# Properties predicted by machine learning for possibly hypothetical materials

ML-r2SCAN+rVV10 run on P6_3mc MoN(10-11)/P-1 Bi4O7(110) junction (remark: this method failed a lab check) finished: separation work = 2.58 J m⁻²
ML-r2SCAN+rVV10 run on Cmcm BaCu4S3(011)/R-3 Ba2BiSbO6(11-20) junction (remark: this method failed a lab check) finished: separation work = 0.87 J m⁻²
ML-r2SCAN+rVV10 run on P-62m Pd2Si(10-10)/Fd-3m LaPt2(111) junction (remark: this method failed a lab check) finished: separation work = 3.29 J m⁻²
ML-r2SCAN+rVV10 run on Pbcn Mo2C(010) on P4/nmm SnO(001) (remark: this method failed a lab check) finished: separation work = 1.62 J m⁻²
ML-r2SCAN+rVV10 run on P63/mmc WSe2(0001) on Imm2 Cu2GeTe3(010) (remark: this method failed a lab check) finished: separation work = 0.24 J m⁻²
ML-r2SCAN+rVV10 run on Pnma CaMnO3(010) on I41/a SrMoO4(112) (remark: this method failed a lab check) finished: separation work = 1.38 J m⁻²
ML-r2SCAN+rVV10 run on P-6m2 ZrTe(11-20)/Fm-3m SrCl2(110) junction (remark: this method failed a lab check) finished: separation work = 0.65 J m⁻²
ML-r2SCAN+rVV10 run on Pnma PtGe(001)/P6_3mc ZnO(10-10) junction (remark: this method failed a lab check) finished: separation work = 1.45 J m⁻²
ML-r2SCAN+rVV10 run on F-43m ZnSe(110)/P4_2/mnm SnO2(110) junction (remark: this method failed a lab check) finished: separation work = 0.76 J m⁻²
ML-r2SCAN+rVV10 run on I4/mcm Mo2B(101)/Immm Li2PdO2(001) junction (remark: this method failed a lab check) finished: separation work = 2.27 J m⁻²
ML-r2SCAN+rVV10 run on Im-3m Fe(110)/Fm-3m Cu(110) junction, lattice match 2 (remark: this method failed a lab check) finished: separation work = 3.78 J m⁻²
ML-r2SCAN+rVV10 run on I4/mmm Ca4Sb2O(001)/I-4 Cu2ZnGeTe4(001) junction (remark: this method failed a lab check) finished: separation work = 0.92 J m⁻²